Estimates from a network trained on simulations for real and hypothetical materials (not calculations):

At the ML-r2SCAN level, triclinic Al8Ir6Mn5SnZr (space group P1) shows a plasma frequency of 2.1 eV. According to ML-HSE06+SOC, the InP–In0.4375Al0.5Ga0.0625P heterointerface grown on In0.25Ga0.75As(001) (remark: this method failed a lab check) has an electron barrier from the first layer into the second of 0.3 eV. According to ML-PBEsol, cubic N32Nb31Nd (space group Pm-3m) has a bulk modulus of 327 GPa. At the ML-r2SCAN+rVV10 level, the CoAl(110)–MgAl2O4(001) interface (remark: this method failed a lab check) shows a work of separation of 0.7 J/m². At the ML-r2SCAN+rVV10 with HSE06 band edges level, ZrS2 monolayer in contact with VS2 (remark: this method failed a lab check) shows an electron barrier of 0.6 eV. According to ML-r2SCAN with HSE06 band edges, AlN(10-10) covered by Ti3Au (remark: this method failed a lab check) has an electron barrier of 2.4 eV. At the ML model of the study of a defect (r2SCAN, against HSE06's band edges) level, arsenic on the germanium site in chalcopyrite GeMgSb2 (remark: further charges may be stable) shows a defect's formation energy in mid-gap, under the growth that favours it of 1.2 eV. According to ML-r2SCAN+rVV10, triclinic Cl8Li2NpSn (space group P-1) has a predicted band gap of 1.1 eV. According to ML-r2SCAN, the (120) surface of orthorhombic Ge3Ir5 (space group Pbam) has a surface energy of 1.6 J/m². According to ML-HSE06, monoclinic S5Sr6Zn (space group C2/m) has a predicted band gap of 0.2 eV. At the ML-r2SCAN+rVV10 with HSE06 band edges level, arsenene monolayer in contact with Mo(111) (remark: this method failed a lab check) shows an electron barrier of 1.1 eV. According to ML-r2SCAN with HSE06 band edges, nitrogen on the phosphorus site in monoclinic Ba2Ga2MgP4 (space group C2/m) (remark: further charges may be stable) has a transition level above valence band (+1/0) of 0.0 eV. According to ML-DD-RSH-CAM, a vacancy on the sulfur sublattice in monoclinic HfS5 (space group P21/m) (remark: further charges may be stable) has a transition level above valence band (+1/0) of 0.2 eV. At the ML-r2SCAN, quasi-harmonic to first order level, orthorhombic AlCu3Zn2 (space group Cmmm) shows a mean linear thermal expansion at 300 K by r2SCAN of 18 10⁻⁶/K. At the ML-r2SCAN+rVV10 level, orthorhombic BCaLiO3 (space group Pbca) shows a mean linear thermal expansion at 300 K of 14 ppm/K. At the ML-r2SCAN+rVV10 level, amorphous Si68Ag32 oxide (remark: a learned potential made the glass) shows a density of 3.5 g/cm³. According to ML-r2SCAN, the (01-1) surface of FeMn8Si10O30 (space group P1) has a surface energy of 0.9 J/m². At the ML-r2SCAN+rVV10 level, tetragonal AgInMg2Se4 (space group I-42m) shows a predicted band gap of 1.7 eV. According to ML-HSE06+SOC, the Ga0.8125Al0.1875As–GaSb0.5625As0.4375 heterointerface grown on GaAs(001) (remark: this method failed a lab check) has a hole barrier from the first layer into the second of -0.8 eV. According to ML-r2SCAN, orthorhombic Fe6Pd6Sc (space group Immm) has a mean linear thermal expansion at 300 K of 13 ppm/K. At the ML-r2SCAN level, the (10-11) surface of Sc4Se3S (space group R-3m) shows a surface energy of 0.9 J/m². At the ML-r2SCAN+rVV10 with HSE06 band edges level, cubic Rb2O(111) on top of rhombohedral InSe(0001) shows a valence offset (film less substrate) of 0.8 eV. According to ML-r2SCAN+rVV10 with HSE06 band edges, hexagonal BN(0001) on top of cubic Sc4C3(100) has a valence offset (film less substrate) of -4.3 eV. According to ML-PBEsol, the (001) surface of tetragonal GePd6Sb (space group P4/mmm) has a surface energy of 1.4 J/m².